This document contains no calculations or measurements, only machine-learned estimates of what each named method would give. Some random noise has been added.

The ML-predicted HSE06 data give the binding energy (drop in energy from two distant neutral defects to one neutral pair) for a complex of the C interstitial and the Mo interstitial at nearest-neighbour separation in germanium as 1.7 eV.
When a defect pair in germanium with interstitial Pd next to an extra Zn atom between lattice sites (remark: all defects neutral) is treated with ML-predicted HSE06, the defect-pair binding energy is 1.10 eV.
With ML-predicted HSE06, the pair binding energy (energy of the isolated neutral defects minus that of the neutral pair) for the Au-on-Ge substitution and vanadium at an interstitial site in adjacent positions in the Ge (Fd-3m) lattice is 1.9 eV.
[ML-predicted HSE06] The pair binding energy (neutral charge states, negative if unbound) for a complex of Pd occupying one Si site and Zr on the Si sublattice at nearest-neighbour separation in SiGe, ordered as zinc blende (the real alloy is random) is 1.15 eV.
The ML-predicted HSE06 defect-pair binding energy for Bi occupying one Si site next to one Cr atom in an interstitial position in SiGe, ordered as zinc blende (the real alloy is random) (remark: all defects neutral) is 0.0 eV.
